Machine-learning estimates for materials that may not exist (not calculations).

According to ML-r2SCAN with hybrid band edges, GaN covered by a-Y₀.₇Hf₀.₃O₁.₆₅ (remark: a learned potential made the glass; this method failed a lab check) has an electron barrier of 1.6 eV.
According to ML-r2SCAN with hybrid band edges, GaN covered by a-Y₀.₆Zr₀.₄O₁.₂₄N₀.₃₁ (remark: a learned potential made the glass; this method failed a lab check) has an electron barrier of 1.2 eV.
At the ML-r2SCAN with hybrid band edges level, 4H-SiC covered by a-Ge₀.₅Ta₀.₅O₁.₃₇N₀.₅₉ (remark: a learned potential made the glass; this method failed a lab check) shows an electron barrier of 0.1 eV.
According to ML-r2SCAN with hybrid band edges, amorphous Ti0.9Al0.1O1.95 on monolayer MoS2 (remark: a learned potential made the glass; this method failed a lab check) has an electron barrier of 0.5 eV.
At the ML-r2SCAN with hybrid band edges level, 4H-SiC covered by a-In₀.₇Si₀.₃ON₀.₄₃ (remark: a learned potential made the glass; this method failed a lab check) shows an electron barrier of -1.6 eV.
According to ML-r2SCAN with hybrid band edges, Si covered by a-Ti₀.₇Al₀.₃O₁.₈₅ (remark: a learned potential made the glass; this method failed a lab check) has an electron barrier of 0.2 eV.
According to ML-r2SCAN with hybrid band edges, 4H-SiC covered by a-Al₀.₅Ca₀.₅O₀.₉₁N₀.₂₃ (remark: a learned potential made the glass; this method failed a lab check) has an electron barrier of 0.1 eV.
According to ML-r2SCAN with hybrid band edges, amorphous Ba0.6Si0.4O1.2N0.13 on GaN (remark: a learned potential made the glass; this method failed a lab check) has an electron barrier of 1.8 eV.
At the ML-r2SCAN with hybrid band edges level, InGaSb₂ covered by a-Ge₀.₉Ta₀.₁O₂.₀₅ (remark: a learned potential made the glass; this method failed a lab check) shows an electron barrier of 1.9 eV.
According to ML-r2SCAN with hybrid band edges, 1L-WSe₂ covered by a-Tb₀.₈Y₀.₂O₁.₅ (remark: a learned potential made the glass; this method failed a lab check; 4f levels left out) has an electron barrier of 2.6 eV.
At the ML-r2SCAN with hybrid band edges level, amorphous Ta0.9Sm0.1O2.4 on 4H-SiC (remark: a learned potential made the glass; this method failed a lab check; 4f levels left out) shows an electron barrier of 0.3 eV.
According to ML-r2SCAN with hybrid band edges, 4H-SiC covered by a-Ta₀.₈Si₀.₂O₀.₉₇P₀.₄₂ (remark: a learned potential made the glass; this method failed a lab check) has an electron barrier of 0.2 eV.
At the ML-r2SCAN with hybrid band edges level, GaN covered by a-Ti₀.₉Si₀.₁O₂ (remark: a learned potential made the glass; this method failed a lab check) shows an electron barrier of 0.8 eV.
According to ML-r2SCAN with hybrid band edges, amorphous Sc0.7Zr0.3O1.65 on AlGaAs2 (remark: a learned potential made the glass; this method failed a lab check) has an electron barrier of 1.1 eV.
According to ML-r2SCAN with hybrid band edges, amorphous Y0.7Nb0.3O1.8 on GaN (remark: a learned potential made the glass; this method failed a lab check) has an electron barrier of 1.2 eV.
According to ML-r2SCAN with hybrid band edges, GaN covered by a-TaO₁.₈₂N₀.₄₅ (remark: a learned potential made the glass; this method failed a lab check) has an electron barrier of 0.8 eV.